ML-r2SCAN+U gives a neutral O monovacancy (v(O)) in SrZnCo(VO₄)₂ (P1̄) (O-rich) a defect formation energy of 4.63 eV.
ML-r²SCAN predicts that a neutral N monovacancy (V(N)) in Sc₃ZrN₄ (Pm3̄m) (N-rich) has a defect formation energy of 4.35 eV.
ML-r²SCAN predicts that a neutral Be monovacancy (V(Be)) in Be₂AsN₃ (Cmc2₁) (Be-rich) has a defect formation energy of 6.77 eV.
ML-r2SCAN+rVV10 gives a neutral Te vacancy in AlSb3Te6 (R-3m) (Te-rich) a defect formation energy of 1.32 eV.
ML-r2SCAN+rVV10 predicts that a neutral Ba monovacancy (V(Ba)) in BaIn₂As₂ (P2₁/c) (Ba-rich) has a defect formation energy of 4.71 eV.
ML-r²SCAN gives a neutral Te monovacancy (V(Te)) in MgCoTe₂ (I4̄2d) (Te-rich) a defect formation energy of 3.53 eV.
ML-r²SCAN gives a neutral Ir monovacancy (V(Ir)) in Ir₅Tl₃ (Pmmn) (Ir-rich) a defect formation energy of -0.10 eV.
ML-r²SCAN gives a neutral O monovacancy (V(O)) in Ba₂Te₃O₁₀ (P1̄) (O-rich) a defect formation energy of 1.53 eV.
ML-r²SCAN predicts that a neutral O monovacancy (V(O)) in AlTaO₄ (aluminum tantalate) (Pbcn) (O-rich) has a defect formation energy of 6.87 eV.
ML-r2SCAN+rVV10 predicts that a neutral Sb monovacancy (V(Sb)) in CaSb₂ (calcium diantimonide) (Cmcm) (Sb-rich) has a defect formation energy of 0.45 eV.
ML-r2SCAN+rVV10 predicts that a neutral Te monovacancy (V(Te)) in RhPTe (P2₁3) (Te-rich) has a defect formation energy of 3.71 eV.
ML-r²SCAN predicts that a neutral Ag vacancy in Cu4Ag2C3S9 (R-3m) (Ag-rich) has a defect formation energy of 0.43 eV.